Surrogate-model predictions

cubic rhodium silicide (100)/cubic magnesium sulfide (100); ML-estimated r2SCAN+rVV10 (remark: this method failed a lab check: work of separation); interfacial work of separation: 0.66 J/m^2
FeSi-type PdGa (110)/NaCl-type PaAs (100); ML-estimated r2SCAN+rVV10; interfacial work of separation: 2.25 J/m^2
cubic lutetium monosulfide (100)/hexagonal Hf$_{5}$Ge$_{3}$ (10$\bar{1}$0); ML-estimated r2SCAN+rVV10; interfacial work of separation: 2.36 J/m^2
TaN-terminated tantalum nitride (10$\bar{1}$1) (tungsten carbide structure) covered by antimony (0001); ML-estimated r2SCAN+rVV10 (remark: this method has passed no lab check, and failed one on pairs that react); interfacial work of separation: 1.47 J/m^2